Machine-learning estimates, not calculations

ML-predicted DFT-r2SCAN run on 4H-SiC (space group P6₃mc), Ni hopping between interstitial positions, 1+ charge state finished: migration barrier = 1.65 eV